Machine-learning estimates, not calculations

With ML-estimated r²SCAN+rVV10, we obtain for Im-3m W(111)/Fm-3m Cu(110) a work of separation of 4.17 J/m². With ML-estimated r²SCAN+rVV10, we obtain for Fm-3m Al(110)/P6<sub>3</sub>mc CdBr<sub>2</sub>(0001) [4H polytype] (remark: this method failed a lab check: work of separation) a work of separation of 0.25 J/m². Calculations on Fd-3m HfMo<sub>2</sub>(111)/Pnma Sr<sub>2</sub>Si(100) with ML-estimated r²SCAN+rVV10 (remark: this method failed a lab check: work of separation) yield a work of separation of 2.13 J/m². Calculations on I4<sub>1</sub>/amd YSi<sub>2</sub>(001)/P6<sub>3</sub>/mmc Hf<sub>2</sub>S(0001) with ML-estimated r²SCAN+rVV10 yield a work of separation of 3.84 J/m². Calculations on Fd-3m SrPd<sub>2</sub>(100)/I4/mmm TiGa<sub>3</sub>(001) with ML-estimated r²SCAN+rVV10 yield a work of separation of 2.86 J/m². Calculations on Fddd RuAl<sub>2</sub>(001)/Fddd Sc<sub>2</sub>Se<sub>3</sub>(001) with ML-estimated r²SCAN+rVV10 yield a work of separation of 1.14 J/m². Calculations on Cmcm HfGe<sub>2</sub>(010)/P-42<sub>1</sub>c Pd<sub>4</sub>Se(110) with ML-estimated r²SCAN+rVV10 yield a work of separation of 3.78 J/m². Calculations on Fm-3m Ac(111)/P6<sub>4</sub>22 TaSi<sub>2</sub>(10-10) with ML-estimated r²SCAN+rVV10 yield a work of separation of 2.63 J/m². Calculations on Pm-3m CoAl(110)/R-3c LaCuO<sub>3</sub>(10-14) with ML-estimated r²SCAN+rVV10 yield a work of separation of 3.92 J/m². Calculations on P6<sub>3</sub>/mmc Be(10-10)/P4<sub>2</sub>/mnm MoO<sub>2</sub>(001) with ML-estimated r²SCAN+rVV10 yield a work of separation of 3.2 J/m². Calculations on the FeSi-type RhSi(110)–Au(001) interface with ML-estimated r²SCAN+rVV10 (remark: this method has passed no lab check, and failed one on pairs that react) yield a work of separation of 2.54 J/m². Calculations on P-3m1 MgAl<sub>2</sub>C<sub>2</sub>(10-11)/C2/c ZnSiO<sub>3</sub>(110) with ML-estimated r²SCAN+rVV10 yield a work of separation of 1.6 J/m². Calculations on Fm-3m Ag(100)/P6<sub>3</sub>/mmc Ru(0001) with ML-estimated r²SCAN+rVV10 yield a work of separation of 2.92 J/m². With ML-estimated r²SCAN+rVV10, we obtain for F-43m GaP(111)A/R-3m Bi<sub>2</sub>Te<sub>2</sub>S(0001) a work of separation of 0.33 J/m². Calculations on Cmcm ScSi(111)/Cmcm LaRh(010) with ML-estimated r²SCAN+rVV10 yield a work of separation of 1.8 J/m². Calculations on P6<sub>3</sub>/mmc Zn(10-10)/P6<sub>3</sub>/mmc YSF(0001) with ML-estimated r²SCAN+rVV10 (remark: this method failed a lab check: work of separation) yield a work of separation of 0.39 J/m². Calculations on P42/n Nb3Si(100) on P63/mmc Ru(10-10) with ML-estimated r²SCAN+rVV10 yield a work of separation of 4.93 J/m². Calculations on I4/mcm CuAl<sub>2</sub>(211)/Pbcn V<sub>2</sub>C(010) with ML-estimated r²SCAN+rVV10 yield a work of separation of 3.91 J/m². With ML-estimated r²SCAN+rVV10, we obtain for R-3m Ba2NF(0001) on Pnma SnSe(100) a work of separation of 0.45 J/m². With ML-estimated r²SCAN+rVV10, we obtain for I4/mmm WSi<sub>2</sub>(001)/P6<sub>3</sub>/mmc Os(0001) a work of separation of 4.75 J/m². With ML-estimated r²SCAN+rVV10, we obtain for Fm-3m Li<sub>2</sub>Te(110)/F-43m YPtSb(110) a work of separation of 1.11 J/m². With ML-estimated r²SCAN+rVV10, we obtain for P-62m Pt<sub>2</sub>Ge(10-11)/Pm-3n W(110) a work of separation of 4.66 J/m². With ML-estimated r²SCAN+rVV10, we obtain for I4/mmm TiAl3(112) on Pm-3m BaMoO3(100) a work of separation of 2.15 J/m². With ML-estimated r²SCAN+rVV10, we obtain for P4/mmm CuAu(101)/R-3m AgScO<sub>2</sub>(01-12) (remark: this method failed a lab check: work of separation) a work of separation of 1.1 J/m². With ML-estimated r²SCAN+rVV10, we obtain for Pnma SrCO<sub>3</sub>(101)/Pnma LaBO<sub>3</sub>(101) a work of separation of 1.57 J/m². Calculations on the Zr-ended orthorhombic perovskite-type SrZrO<sub>3</sub>(101)–Re(0001) interface with ML-estimated r²SCAN+rVV10 (remark: this method failed a lab check: a work of adhesion's change between two substrates) yield a work of separation of 1.52 J/m². With ML-estimated r²SCAN+rVV10, we obtain for Pmmn Ag<sub>3</sub>Sn(001)/P4/mbm Ta<sub>3</sub>B<sub>2</sub>(110) a work of separation of 3 J/m². Calculations on P63/mmc Sr(10-10) on P4/mmm SrNb4O6(001) with ML-estimated r²SCAN+rVV10 yield a work of separation of 1.9 J/m². With ML-estimated r²SCAN+rVV10, we obtain for I4<sub>1</sub>/amd YSi<sub>2</sub>(001)/Fd-3m PrPt<sub>2</sub>(111) a work of separation of 3.23 J/m². Calculations on Pm-3m RuAl(110) on P-3m1 MgAl2C2(0001) with ML-estimated r²SCAN+rVV10 (remark: this method failed a lab check: work of separation) yield a work of separation of 2.64 J/m². Calculations on Fm-3m AgBr(100)/R-3m Ba<sub>3</sub>P<sub>2</sub>O<sub>8</sub>(0001) with ML-estimated r²SCAN+rVV10 yield a work of separation of 0.43 J/m². With ML-estimated r²SCAN+rVV10, we obtain for Im-3m K(110)/Fm-3m CaF<sub>2</sub>(110) (remark: this method failed a lab check: work of separation) a work of separation of 0.37 J/m².